# Approximate values from a learned model for materials that may not exist

Calculations on the junction between ZnTe and Ga₀.₃₁₂₅In₀.₆₈₇₅P, pseudomorphic on GaAs(001) with ML-HSE06 + spin-orbit coupling (remark: this method failed a lab check) yield a conduction band lineup (second layer measured from the first layer) of -0.70 eV.
Calculations on the junction between Ga₀.₈₁₂₅Al₀.₁₈₇₅N and Al₀.₆₈₇₅In₀.₃₁₂₅N, pseudomorphic on In₀.₃₇₅Al₀.₆₂₅N(0001) with ML-HSE06 + spin-orbit coupling (remark: this method failed a lab check) yield a conduction band lineup (second layer measured from the first layer) of -0.21 eV.
With ML-HSE06 + spin-orbit coupling, we obtain for Hg0.1875Cd0.8125S/InP on InP(001) (remark: this method failed a lab check) a conduction band lineup (second layer measured from the first layer) of 0.38 eV.
Calculations on the junction between Si₀.₇₁₈₇₅Ge₀.₁₈₇₅Sn₀.₀₉₃₇₅ and Si, pseudomorphic on Ge(001) with ML-HSE06 + spin-orbit coupling (remark: this method failed a lab check) yield a conduction band lineup (second layer measured from the first layer) of -0.36 eV.
With ML-HSE06 + spin-orbit coupling, we obtain for In0.3125Ga0.6875As0.375P0.625/In0.75Al0.25As0.0625P0.9375 on GaSb(001) (remark: this method failed a lab check) a conduction band lineup (second layer measured from the first layer) of 0.37 eV.
Calculations on the junction between Cd₀.₃₁₂₅Zn₀.₆₈₇₅Se and Sn₀.₀₆₂₅Si₀.₉₃₇₅, pseudomorphic on Si₀.₂₅Ge₀.₇₅(001) with ML-HSE06 + spin-orbit coupling (remark: this method failed a lab check) yield a conduction band lineup (second layer measured from the first layer) of -0.22 eV.
Calculations on the junction between Cd₀.₅₆₂₅Zn₀.₄₃₇₅Se and Zn₀.₅Mg₀.₅Se₀.₆₈₇₅Te₀.₃₁₂₅, pseudomorphic on GaAs(110) with ML-HSE06 + spin-orbit coupling (remark: this method failed a lab check) yield a conduction band lineup (second layer measured from the first layer) of 0.71 eV.
Calculations on the junction between Ga₀.₆₈₇₅In₀.₃₁₂₅P and Ge, pseudomorphic on Si₀.₇₅Ge₀.₂₅(110) with ML-HSE06 + spin-orbit coupling (remark: this method failed a lab check) yield a conduction band lineup (second layer measured from the first layer) of -0.25 eV.
Calculations on the junction between Ga₀.₅In₀.₅Sb and Al₀.₁₈₇₅In₀.₈₁₂₅As, pseudomorphic on GaSb(001) with ML-HSE06 + spin-orbit coupling (remark: this method failed a lab check) yield a conduction band lineup (second layer measured from the first layer) of -0.55 eV.
With ML-HSE06 + spin-orbit coupling, we obtain for the junction between In₀.₁₈₇₅Al₀.₁₂₅Ga₀.₆₈₇₅As and AlSb, pseudomorphic on GaAs(001) (remark: this method failed a lab check) a conduction band lineup (second layer measured from the first layer) of 0.07 eV.
With ML-HSE06 + spin-orbit coupling, we obtain for the junction between Ga₀.₂₅Al₀.₇₅Sb and AlSb₀.₅₆₂₅As₀.₄₃₇₅, pseudomorphic on GaSb(110) (remark: this method failed a lab check) a conduction band lineup (second layer measured from the first layer) of -0.20 eV.
With ML-HSE06 + spin-orbit coupling, we obtain for the junction between CdTe₀.₆₈₇₅Se₀.₃₁₂₅ and InAs₀.₄₃₇₅P₀.₃₇₅Sb₀.₁₈₇₅, pseudomorphic on GaSb(001) (remark: this method failed a lab check) a conduction band lineup (second layer measured from the first layer) of -0.51 eV.